Values estimated by a neural network (not first-principles results)

When amorphous 87GeO2-6Nb2O5-2.7Bi2O3-4.3TiO2 (mol%) is calculated with ML-r2SCAN+rVV10 (remark: a learned potential made the glass), the energy of formation ΔE_f is -1.9 eV per atom.
We ran ML-r2SCAN+rVV10 on amorphous Ge27Si39S34 (remark: a learned potential made the glass) and found that its energy of formation ΔE_f is -0.2 eV per atom.
When amorphous Ge35Si33Se32 is calculated with ML-r2SCAN+rVV10 (remark: a learned potential made the glass), the energy of formation ΔE_f is 0.0 eV per atom.
When amorphous 71HfO2-23PbO-6SrO (mol%) is calculated with ML-r2SCAN+rVV10 (remark: a learned potential made the glass), the energy of formation ΔE_f is -3.3 eV per atom.
When amorphous 53.8Ta2O5-30.8HfO2-15.4SiO2 (mol%) is calculated with ML-r2SCAN+rVV10 (remark: a learned potential made the glass), the energy of formation ΔE_f is -3.1 eV per atom.
When amorphous Ge27P10Te63 is calculated with ML-r2SCAN+rVV10 (remark: a learned potential made the glass), the energy of formation ΔE_f is 0.1 eV per atom.
When amorphous 71.8TiO2-28.2In2O3 (mol%) is calculated with ML-r2SCAN+rVV10 (remark: a learned potential made the glass), the energy of formation ΔE_f is -2.8 eV per atom.
When amorphous 40.8In2O3-59.2SiO2 (mol%) is calculated with ML-r2SCAN+rVV10 (remark: a learned potential made the glass), the energy of formation ΔE_f is -2.3 eV per atom.
When amorphous Zr40Hf25Zn19Ta16 oxide is calculated with ML-r2SCAN+rVV10 (remark: a learned potential made the glass), the energy of formation ΔE_f is -3.3 eV per atom.
We ran ML-r2SCAN+rVV10 on amorphous 67TeO2-33ZrO2 (mol%) (remark: a learned potential made the glass) and found that its energy of formation ΔE_f is -1.9 eV per atom.
When amorphous 64PbO-36TeO2 (mol%) is calculated with ML-r2SCAN+rVV10 (remark: a learned potential made the glass), the energy of formation ΔE_f is -1.2 eV per atom.
When amorphous Zr51Ta40P9 is calculated with ML-r2SCAN meta-GGA (remark: a learned potential made the glass), the energy of formation ΔE_f is -0.1 eV per atom.
When amorphous 22.7Bi2O3-42.9ZnO-25.8HfO2-8.6SnO2 (mol%) is calculated with ML-r2SCAN+rVV10 (remark: a learned potential made the glass), the energy of formation ΔE_f is -2.0 eV per atom.
We ran ML-r2SCAN+rVV10 on amorphous Fe6Se52S42 (remark: a learned potential made the glass) and found that its energy of formation ΔE_f is 0.0 eV per atom.
When amorphous Si52Al48 oxynitride with 47% N is calculated with ML-r2SCAN+rVV10 (remark: a learned potential made the glass), the energy of formation ΔE_f is -2.1 eV per atom.
We ran ML-r2SCAN+rVV10 on amorphous In47B46Mg7 oxide (remark: a learned potential made the glass) and found that its energy of formation ΔE_f is -2.2 eV per atom.
We ran ML-r2SCAN meta-GGA on amorphous Ni31Fe20B42Ga7 (remark: a learned potential made the glass) and found that its energy of formation ΔE_f is -0.1 eV per atom.
When amorphous 58.3Al2O3-13.9Y2O3-26.1SiO2-1.7B2O3 (mol%) is calculated with ML-r2SCAN+rVV10 (remark: a learned potential made the glass), the energy of formation ΔE_f is -3.3 eV per atom.
We ran ML-r2SCAN+rVV10 on amorphous Si77N23 at 2.382 g/cm³ (remark: a learned potential made the glass) and found that its energy of formation ΔE_f is -0.2 eV per atom.
We ran ML-r2SCAN+rVV10 on amorphous 65.5SiO2-19La2O3-15.5MgO (mol%) (remark: a learned potential made the glass) and found that its energy of formation ΔE_f is -3.3 eV per atom.
We ran ML-r2SCAN+rVV10 on amorphous Al0.73Hf0.27O1.272N0.242 (remark: a learned potential made the glass) and found that its energy of formation ΔE_f is -3.0 eV per atom.
When Mo69B28Y3 glass is calculated with ML-r2SCAN meta-GGA (remark: a learned potential made the glass), the energy of formation ΔE_f is 0.0 eV per atom.
We ran ML-r2SCAN+rVV10 on amorphous Si0.97Ta0.03O1.273N0.495 (remark: a learned potential made the glass) and found that its energy of formation ΔE_f is -2.3 eV per atom.
We ran ML-r2SCAN+rVV10 on amorphous Zn54S35W7Al4 oxide (remark: a learned potential made the glass) and found that its energy of formation ΔE_f is -1.9 eV per atom.